# Neural-network predictions for real and hypothetical materials (not first-principles results)

formula; space group; system; functional; surface formation energy [J/m2]
Rb2AgZn2TaO6(131); C2/m, monoclinic; -; ML-r2SCAN meta-GGA; 0.61
CaAsPt(011); I2_12_12_1, orthorhombic; -; ML-r2SCAN meta-GGA; 0.87
V11Ge2AsC5(0001); R3, rhombohedral; -; ML-DFT (PBEsol); 2.30
Ra8Sr7ZnTi16O48(112); I4mm, tetragonal; -; ML-r2SCAN meta-GGA; 1.19
Ni2PdGe4; R-3m; (11-26) surface; ML-r2SCAN meta-GGA; 1.19
Mg2As2O7; P21/c; (11-1) surface; ML-r2SCAN meta-GGA; 0.76
La2Ge2P2IrBr3(110); I-4, tetragonal; -; ML-r2SCAN meta-GGA; 0.41
Bi8Se7NbTe20(100); Cm, monoclinic; -; ML-r2SCAN+rVV10; 0.25